Estimates, from a fitted model

# ML-estimated atomic volume Ω [Å³]; ML-estimated shear modulus [GPa]; ML-estimated Debye temperature [K]; ML-estimated thermal conductivity [W/(cm K)]
monoclinic Ba1 O9 P3 Rb1 (No. 14) = 15.5 21.6 330 0.012
B3 Cl3 Ge1 H8 In1 = 14.5 5.9 200 0.012
K2 O7 Pb2 Rb4 = 21 14.6 210 0.012
Ti5As3 = 16.1 70 380 0.040
Tb6H4SeBr2O2 = 17.6 39.1 270 0.040
hexagonal Fe0.423Ru0.6Sb (No. 194) = 18.1 64 300 0.045
Ga4 Os1 Sm1 = 17.9 60 310 0.15
Ba1 Br6 Ca2 H16 O8 = 13.9 11.7 250 0.010